Properties predicted by machine learning for real and hypothetical materials (not simulated directly)

Formula & Space group & Case & Theory & Remark & E(+/0) - E$_{VBM}$ [eV] \\
\hline
cubic diamond (carbon) & - & substitutional aluminum impurity & ML-r2SCAN with HSE06 band edges & further charges may be stable & 0.4 \\
Zr$_{3}$CdCeN$_{6}$ & Cmc2$_{1}$, No. 36 & nitrogen-site vacancy & ML-HSE & further charges may be stable & 1.7 \\
HfNa$_{2}$Si$_{2}$O$_{7}$ & P$\bar{1}$, No. 2 & yttrium incorporated on the hafnium sublattice & ML-DD-RSH-CAM & further charges may be stable & 1.5 \\
AlSrSiN$_{3}$ & Cc, No. 9 & titanium incorporated on the aluminum sublattice & ML-DD-RSH-CAM & further charges may be stable & 3.2 \\
Hg$_{2}$MgSe$_{3}$ & Imm2, No. 44 & mercury-on-selenium antisite defect & ML-DD-RSH-CAM & further charges may be stable & 1.3 \\
MgBa$_{2}$C$_{6}$O$_{6}$Br$_{6}$ & R$\bar{3}$, No. 148 & bromine-site vacancy & ML-r2SCAN with HSE06 band edges & further charges may be stable & 2.8 \\
cobaltic fluoride & P4/nmm, No. 129 & fluorine-site vacancy & ML-DD-RSH-CAM & further charges may be stable & 4.6 \\
scheelite-type potassium tetraoxorhenate(VII) & - & interstitial hydrogen & ML-r2SCAN with HSE06 band edges & further charges may be stable & 3.8 \\
magnesium selenide & Fd$\bar{3}$m, No. 227 & selenium interstitial & ML-r2SCAN+rVV10 with HSE06 band edges & further charges may be stable & 0.7 \\
orthorhombic indium gallium aluminum arsenide (In2GaAlAs4) & P2221 & As on the In site (As_In) & ML-HSE & further charges may be stable & 0.8 \\
KLaTe2 & R-3m & I on Te's site & ML-HSE & further charges may be stable & 2.2 \\
Na2GeSe3 & Imm2 & Ge on Na's site & ML-HSE & further charges may be stable & 1.3 \\
Mo$_{3}$Sc$_{2}$Y$_{2}$O$_{14}$ & R3, No. 146 & interstitial hydrogen & ML-r2SCAN with HSE06 band edges & further charges may be stable & 1.4 \\
PdRb$_{2}$F$_{6}$ & Fm$\bar{3}$m, No. 225 & barium incorporated on the rubidium sublattice & ML-HSE & further charges may be stable & 3.2 \\
BeCd$_{2}$Te$_{3}$ & Cmc2$_{1}$, No. 36 & cadmium interstitial & ML-HSE & further charges may be stable & 1.3 \\
B4As3P & P-43m & Sn on B's site & ML-HSE & further charges may be stable & 1.7 \\
barium ditelluride & I4/mcm, No. 140 & iron incorporated on the tellurium sublattice & ML-HSE & further charges may be stable & 0.1 \\
Pd$_{3}$Ba$_{2}$O$_{8}$ & C2/m, No. 12 & palladium interstitial & ML-DD-RSH-CAM & further charges may be stable & 2.1 \\
Gd$_{4}$CaO$_{7}$ & C2/m, No. 12 & tellurium incorporated on the oxygen sublattice & ML-HSE & further charges may be stable & 1.6 \\
In$_{2}$CdGeAs$_{4}$ & I$\bar{4}$2m, No. 121 & tin incorporated on the indium sublattice & ML-DD-RSH-CAM & further charges may be stable & 0.5 \\
strontium aluminum niobate & I4/m, No. 87 & carbon incorporated on the oxygen sublattice & ML-HSE & further charges may be stable & 2.8 \\
PdMgSr$_{3}$O$_{6}$ & R$\bar{3}$c, No. 167 & oxygen-site vacancy & ML-HSE & further charges may be stable & 1.5 \\
magnesium difluoride & P4$_{2}$/mnm, No. 136 & phosphorus incorporated on the fluorine sublattice & ML-r2SCAN with HSE06 band edges & further charges may be stable & 3.6 \\
orthorhombic lithium indium disulfide & - & hafnium incorporated on the lithium sublattice & ML-HSE & further charges may be stable & 3.1 \\
AlZn$_{2}$AgO$_{4}$ & I$\bar{4}$2m, No. 121 & promethium incorporated on the zinc sublattice & ML-DD-RSH-CAM & further charges may be stable; 4f levels left out & 3.1 \\
Na8Ta2O9 & P-1 & interstitial O & ML-r2SCAN with HSE06 band edges & further charges may be stable & 0.9 \\
copper zinc silicon selenide & Pmn2$_{1}$, No. 31 & magnesium incorporated on the copper sublattice & ML-HSE & further charges may be stable & 1.7 \\
SnAu$_{2}$BaS$_{4}$ & C222$_{1}$, No. 20 & interstitial hydrogen & ML-r2SCAN+rVV10 with HSE06 band edges & further charges may be stable & 0.9 \\
ZnCu$_{2}$SiTe$_{4}$ & I$\bar{4}$2m, No. 121 & magnesium incorporated on the copper sublattice & ML-r2SCAN+rVV10 with HSE06 band edges & further charges may be stable & 1.0 \\
Ca3Ga2As4 & C2/c & As vacancy & ML-DD-RSH-CAM & further charges may be stable & 0.6 \\
barium bromide fluoride & P4/nmm, No. 129 & fluorine-site vacancy & ML-r2SCAN with HSE06 band edges & further charges may be stable & 4.5 \\
SrGeSe$_{2}$ & P2$_{1}$/c, No. 14 & selenium-on-strontium antisite defect & ML-HSE & further charges may be stable & 0.3 \\